Estimated by a model fitted to DFT

Tc(10-11)/P₂O₅(100) by surrogate r2SCAN+rVV10 (remark: this method failed a lab check: work of separation) -> ideal work of separation 0.67 J m⁻²
ScAl₃(111)/PbClF(001) by surrogate r2SCAN+rVV10 (remark: this method failed a lab check: work of separation) -> ideal work of separation 0.47 J m⁻²